Surrogate-model predictions

Formula & Space group & Case & Functional & Remark & Result \\
\hline
2H-MoS$_{2}$ & P6$_{3}$/mmc & (H$_{\mathrm{i}}$–Li$_{\mathrm{i}}$) defect complex & estimated DFT-HSE06 & - & E$_{bind}$ (energy cost of separating the pair) for H$_{\mathrm{i}}^{1+}$ + Li$_{\mathrm{i}}^{1+}$ → (H$_{\mathrm{i}}$-Li$_{\mathrm{i}}$)$^{2+}$ -0.33 eV \\
bixbyite In$_{2}$O$_{3}$ & Ia$\bar{3}$ & (Mo$_{\mathrm{In}}$–Co$_{\mathrm{i}}$) defect complex & surrogate DFT-HSE06 & shallow levels aren't counted & (5+/4+) CTL above the VBM 0.88 eV \\
wurtzite AlN & - & (Ca$_{\mathrm{Al}}$–W$_{\mathrm{Al}}$) defect complex & ML-predicted DFT-HSE06 & - & E$_{bind}$ (energy cost of separating the pair) for neutral pair from neutral constituents 3.59 eV \\
cubic diamond (C) & - & (Be$_{\mathrm{C}}$–N$_{\mathrm{i}}$) defect complex & surrogate DFT-HSE06 & shallow levels aren't counted & (2+/1+) CTL above the VBM 0.55 eV \\
baddeleyite (ZrO$_{2}$) & - & (Cl$_{\mathrm{O}}$–Se$_{\mathrm{O}}$) defect complex & surrogate DFT-HSE06 & - & E$_{bind}$ (energy cost of separating the pair) for Cl$_{\mathrm{O}}^{1-}$ + Se$_{\mathrm{O}}^{0}$ → (Cl$_{\mathrm{O}}$-Se$_{\mathrm{O}}$)$^{1-}$ 0.56 eV \\
alpha-Al$_{2}$O$_{3}$ & - & (Se$_{\mathrm{O}}$–Cu$_{\mathrm{i}}$) defect complex & ML-predicted DFT-HSE06 & - & E$_{bind}$ (energy cost of separating the pair) for Se$_{\mathrm{O}}^{2+}$ + Cu$_{\mathrm{i}}^{2+}$ → (Se$_{\mathrm{O}}$-Cu$_{\mathrm{i}}$)$^{4+}$ -0.94 eV \\
3C-SiC & F$\bar{4}$3m & vacancy-assisted diffusion of substitutional strontium on carbon sites, charge state +2 & ML-estimated DFT-r2SCAN & - & migration barrier 4.63 eV \\
diamond-cubic Ge & - & (B$_{\mathrm{Ge}}$–Mg$_{\mathrm{Ge}}$) defect complex & ML-DFT-HSE06 & - & E$_{bind}$ (energy cost of separating the pair) for B$_{\mathrm{Ge}}^{1-}$ + Mg$_{\mathrm{Ge}}^{2-}$ → (B$_{\mathrm{Ge}}$-Mg$_{\mathrm{Ge}}$)$^{3-}$ -0.39 eV \\
β-Ga2O3 & C2/m & C on O's site next to a vacancy of Ga & ML-predicted DFT-HSE06 & shallow levels aren't counted & (4+/3+) CTL above the VBM 1.6 eV \\
tungstenite (WS$_{2}$) & P6$_{3}$/mmc & (Zr$_{\mathrm{W}}$–F$_{\mathrm{i}}$) defect complex & ML-estimated DFT-HSE06 & - & E$_{bind}$ (energy cost of separating the pair) for neutral pair from neutral constituents 0.52 eV \\
zinc-blende GaAs & F$\bar{4}$3m & (N$_{\mathrm{As}}$–Y$_{\mathrm{Ga}}$) defect complex & ML-estimated DFT-HSE06 & - & E$_{bind}$ (energy cost of separating the pair) for E$_{F}$ = E$_{v}$ + E$_{g}$/2 0.69 eV \\
anatase (TiO$_{2}$) & - & (Na$_{\mathrm{Ti}}$–F$_{\mathrm{i}}$) defect complex & surrogate DFT-HSE06 & - & E$_{bind}$ (energy cost of separating the pair) for Na$_{\mathrm{Ti}}^{3-}$ + F$_{\mathrm{i}}^{1-}$ → (Na$_{\mathrm{Ti}}$-F$_{\mathrm{i}}$)$^{4-}$ 0.31 eV \\
bixbyite Y$_{2}$O$_{3}$ & Ia$\bar{3}$ & W$_{\mathrm{i}}$ diffusion, charge state 0 & ML-predicted DFT-r2SCAN & - & migration barrier 1.93 eV \\
monoclinic HfO$_{2}$ & P2$_{1}$/c & Pd$_{\mathrm{i}}$ diffusion, charge state +3 & ML-estimated DFT-r2SCAN & - & migration barrier 3.51 eV \\
c-BN & - & (P$_{\mathrm{N}}$–Sn$_{\mathrm{B}}$) defect complex & estimated DFT-HSE06 & - & E$_{bind}$ (energy cost of separating the pair) for P$_{\mathrm{N}}^{0}$ + Sn$_{\mathrm{B}}^{1+}$ → (P$_{\mathrm{N}}$-Sn$_{\mathrm{B}}$)$^{1+}$ -0.4 eV \\
wurtzite ZnO & - & (Cu$_{\mathrm{Zn}}$–Si$_{\mathrm{O}}$) defect complex & ML-estimated DFT-HSE06 & - & E$_{bind}$ (energy cost of separating the pair) for Cu$_{\mathrm{Zn}}^{0}$ + Si$_{\mathrm{O}}^{4+}$ → (Cu$_{\mathrm{Zn}}$-Si$_{\mathrm{O}}$)$^{4+}$ 1.27 eV \\
indium gallium zinc oxide InGaZnO$_{4}$ & P2/m & (Na$_{\mathrm{Ga}}$–P$_{\mathrm{Ga}}$) defect complex, ordered alloy structure & ML-estimated DFT-HSE06 & shallow levels aren't counted & (2+/1+) CTL above the VBM 0.17 eV \\
hafnium zirconium oxide HfZrO$_{4}$ & Pc & (Al$_{\mathrm{Hf}}$–Ba$_{\mathrm{Zr}}$) defect complex, ordered alloy structure & estimated DFT-HSE06 & - & E$_{bind}$ (energy cost of separating the pair) for Al$_{\mathrm{Hf}}^{1-}$ + Ba$_{\mathrm{Zr}}^{0}$ → (Al$_{\mathrm{Hf}}$-Ba$_{\mathrm{Zr}}$)$^{1-}$ 1.53 eV \\
zinc-blende GaP & F$\bar{4}$3m & vacancy-assisted diffusion of substitutional sodium on gallium sites, charge state -5 & surrogate DFT-r2SCAN & - & migration barrier 2.12 eV \\
Si-I & - & (Vac$_{\mathrm{Si}}$–Mn$_{\mathrm{i}}$) defect complex & estimated DFT-HSE06 & - & E$_{bind}$ (energy cost of separating the pair) for neutral pair from neutral constituents 3.11 eV \\
bcc Nb & Im$\bar{3}$m & vacancy-assisted diffusion of substitutional magnesium on niobium sites & estimated DFT-r2SCAN & - & migration barrier 0.9 eV \\
zinc-blende ZnSe & - & (As$_{\mathrm{Se}}$–Vac$_{\mathrm{Se}}$) defect complex & ML-DFT-HSE06 & - & E$_{bind}$ (energy cost of separating the pair) for neutral pair from neutral constituents 0.99 eV \\
calcium fluoride CaF$_{2}$ & Fm$\bar{3}$m & (Li$_{\mathrm{Ca}}$–Co$_{\mathrm{i}}$) defect complex & surrogate DFT-HSE06 & shallow levels aren't counted & (1−/2−) CTL below the CBM 0.61 eV \\
fluorite-type CoSi$_{2}$ & Fm$\bar{3}$m & vacancy-assisted diffusion of substitutional yttrium on cobalt sites & surrogate DFT-r2SCAN & - & migration barrier 2.88 eV \\